Surrogate-model predictions

* orthorhombic ZrGe2(001)/cubic GaP(110) junction: surrogate r2SCAN+rVV10 (remark: this method failed a lab check: work of separation) work of separation 1.13 J/m²
* Pb(111)/TiSi2(111) (C54 type): surrogate r2SCAN+rVV10 (remark: this method has passed no lab check, and failed one on pairs that react) work of separation 0.97 J/m²